Machine-learning estimates, not calculations

formula & symmetry & system & method & result \\
\hline
wurtzite aluminum nitride & - & Na_Al–B_Al & ML-HSE06 & binding energy Eb (B_Al^{+1} + Na_Al^{+1} → (B_Al-Na_Al)^{+2}, energy released on pairing) 0.64 eV \\
HfZrO4 & Pc & Mn on Zr's site next to W on Hf's site, an ordered alloy & surrogate HSE06 & binding energy Eb (Fermi level at the conduction band minimum, energy released on pairing) -1.2 eV \\
monoclinic gallium(III) oxide & - & P_Ga–Al_Ga & estimated HSE06 & binding energy Eb (Al_Ga^{0} + P_Ga^{0} → (Al_Ga-P_Ga)^{0}, energy released on pairing) 0.04 eV \\
beta-silicon nitride & - & Mg_Si–As_N & ML-estimated HSE06 & binding energy Eb (As_N^{+1} + Mg_Si^{0} → (As_N-Mg_Si)^{+1}, energy released on pairing) 3.69 eV \\
InGaZnO4 (IGZO) & P2/m & W_In–Hf_Zn, an ordered alloy & ML-HSE06 & binding energy Eb (Hf_Zn^{+2} + W_In^{+3} → (Hf_Zn-W_In)^{+5}, energy released on pairing) -1.39 eV \\
CuAu-type In0.5Ga0.5As & - & Cu_i–F_As, an ordered alloy & estimated HSE06 & binding energy Eb (neutral defects, energy released on pairing) 0.51 eV \\
zinc-blende InP & F-43m & S on P's site next to Sc on In's site & ML-predicted HSE06 & binding energy Eb (Fermi level at the valence band maximum, energy released on pairing) 0.1 eV \\
anatase (titania) & - & Re_Ti–Al_Ti & ML-predicted HSE06 & binding energy Eb (Al_Ti^{-1} + Re_Ti^{+1} → (Al_Ti-Re_Ti)^{0}, energy released on pairing) 0.14 eV \\
rutile stannic oxide & P4_2/mnm & S_O–C_O & ML-HSE06 & binding energy Eb (C_O^{+4} + S_O^{+2} → (C_O-S_O)^{+6}, energy released on pairing) 0.38 eV \\
wurtzite zinc(II) oxide & - & Si_O–F_O & estimated HSE06 & binding energy Eb (neutral defects, energy released on pairing) 0.24 eV \\
cubic calcium fluoride & - & Li_i–Mg_Ca & surrogate HSE06 & binding energy Eb (Mg_Ca^{0} + Li_i^{0} → (Mg_Ca-Li_i)^{0}, energy released on pairing) 0.84 eV \\
4H-silicon carbide & - & Ti_Si–Se_C & ML-predicted HSE06 & binding energy Eb (Se_C^{+2} + Ti_Si^{0} → (Se_C-Ti_Si)^{+2}, energy released on pairing) 0.73 eV \\
wurtzite GaN & P63mc & interstitial Be next to interstitial K & ML-predicted HSE06 & binding energy Eb (Be_i^{+2} + K_i^{+1} → (Be_i-K_i)^{+3}, energy released on pairing) -0.72 eV \\
zinc-blende GaSb & F-43m & Sc on Ga's site next to interstitial O & ML-estimated HSE06 & binding energy Eb (Fermi level at the valence band maximum, energy released on pairing) 0.3 eV \\
theta-aluminum oxide & - & Si_Al–Li_Al & estimated HSE06 & binding energy Eb (Li_Al^{-1} + Si_Al^{+1} → (Li_Al-Si_Al)^{0}, energy released on pairing) 0.72 eV \\
zinc blende gallium(III) arsenide & - & Sb_Ga–Ge_Ga & ML-predicted HSE06 & binding energy Eb (Fermi level at the conduction band minimum, energy released on pairing) -0.31 eV \\